{"formula": "1L-Bi2Se3/aluminum(111)", "xc": "ML-r2SCAN+rVV10", "ideal work of separation (unrelaxed) [J/m²]": 0.5}
{"formula": "1L-SnS/purple plague (111)", "xc": "ML-r2SCAN+rVV10", "ideal work of separation (unrelaxed) [J/m²]": 1.2}
{"formula": "1L-MoSe2/tantalum nitride (110)", "xc": "ML-r2SCAN+rVV10", "ideal work of separation (unrelaxed) [J/m²]": 1.4}
{"formula": "monolayer GaTe on Zn(10-10)", "xc": "ML-r2SCAN+rVV10", "ideal work of separation (unrelaxed) [J/m²]": 0.3}
{"formula": "1L-PbI2/yttrium(10-10)", "xc": "ML-r2SCAN+rVV10", "ideal work of separation (unrelaxed) [J/m²]": 3.3}
{"formula": "1L-SnSe2/vanadium disulfide", "xc": "ML-r2SCAN+rVV10", "ideal work of separation (unrelaxed) [J/m²]": 0.3}
{"formula": "1L-BiOI/nickel disilicide (111)", "xc": "ML-r2SCAN+rVV10", "ideal work of separation (unrelaxed) [J/m²]": 0.3}
{"formula": "monolayer Sb2Te3 on TiN(100)", "xc": "ML-r2SCAN+rVV10", "ideal work of separation (unrelaxed) [J/m²]": 0.7}
{"formula": "monolayer GeSe on graphite", "xc": "ML-r2SCAN+rVV10", "ideal work of separation (unrelaxed) [J/m²]": 0.4}
{"formula": "1L-BiOBr/zirconium carbide (100)", "xc": "ML-r2SCAN+rVV10", "ideal work of separation (unrelaxed) [J/m²]": 0.4}
{"formula": "1L-SnS2/antimony(01-12)", "xc": "ML-r2SCAN+rVV10", "ideal work of separation (unrelaxed) [J/m²]": 0.3}
{"formula": "1L-arsenene/hafnium ditelluride", "xc": "ML-r2SCAN+rVV10", "ideal work of separation (unrelaxed) [J/m²]": 0.2}
{"formula": "1L-antimonene/nickel disilicide (110)", "xc": "ML-r2SCAN+rVV10", "ideal work of separation (unrelaxed) [J/m²]": 0.6}
{"formula": "monolayer PtS2 on ZrN(100)", "xc": "ML-r2SCAN+rVV10", "ideal work of separation (unrelaxed) [J/m²]": 2.1}
{"formula": "1L-GeSe/zinc(10-10)", "xc": "ML-r2SCAN+rVV10", "ideal work of separation (unrelaxed) [J/m²]": 0.6}
{"formula": "monolayer α-In2Se3 (octahedral In down) on Pd(111)", "xc": "ML-r2SCAN+rVV10", "ideal work of separation (unrelaxed) [J/m²]": 1.6}
{"formula": "1L-PdSe2/ruthenium aluminide (110)", "xc": "ML-r2SCAN+rVV10", "ideal work of separation (unrelaxed) [J/m²]": 3.6}
{"formula": "1L-WSe2/gold(110)", "xc": "ML-r2SCAN+rVV10", "ideal work of separation (unrelaxed) [J/m²]": 0.8}
{"formula": "monolayer MoSSe (Se side down) on Mg(0001)", "xc": "ML-r2SCAN+rVV10", "ideal work of separation (unrelaxed) [J/m²]": 0.5}
{"formula": "1L-phosphorene/iridium(100)", "xc": "ML-r2SCAN+rVV10", "ideal work of separation (unrelaxed) [J/m²]": 4.6}
{"formula": "monolayer HfS2 on Mg(0001)", "xc": "ML-r2SCAN+rVV10", "ideal work of separation (unrelaxed) [J/m²]": 0.7}
{"formula": "monolayer GeSe on Ag(100)", "xc": "ML-r2SCAN+rVV10", "ideal work of separation (unrelaxed) [J/m²]": 0.9}
{"formula": "1L-MoSSe (Se side down)/rhodium ditelluride", "xc": "ML-r2SCAN+rVV10", "ideal work of separation (unrelaxed) [J/m²]": 0.3}
{"formula": "monolayer ZrNCl on Ag(110)", "xc": "ML-r2SCAN+rVV10", "ideal work of separation (unrelaxed) [J/m²]": 0.5}
{"formula": "1L-WSi2N4/iron(100)", "xc": "ML-r2SCAN+rVV10", "ideal work of separation (unrelaxed) [J/m²]": 0.4}
{"formula": "1L-HfSe2/AuIn2(111)", "xc": "ML-r2SCAN+rVV10", "ideal work of separation (unrelaxed) [J/m²]": 0.5}
{"formula": "1L-WS2/ruthenium(0001)", "xc": "ML-r2SCAN+rVV10", "ideal work of separation (unrelaxed) [J/m²]": 1.5}
{"formula": "1L-Sb2Te3/zirconium silicon sulfide", "xc": "ML-r2SCAN+rVV10", "ideal work of separation (unrelaxed) [J/m²]": 0.3}
{"formula": "1L-GaS/lead(111)", "xc": "ML-r2SCAN+rVV10", "ideal work of separation (unrelaxed) [J/m²]": 0.3}
{"formula": "1L-GaS/bismuth(0001)", "xc": "ML-r2SCAN+rVV10", "ideal work of separation (unrelaxed) [J/m²]": 0.2}
{"formula": "monolayer BiOI on NbN(100)", "xc": "ML-r2SCAN+rVV10", "ideal work of separation (unrelaxed) [J/m²]": 0.7}
{"formula": "1L-SnS/AuIn2(111)", "xc": "ML-r2SCAN+rVV10", "ideal work of separation (unrelaxed) [J/m²]": 0.6}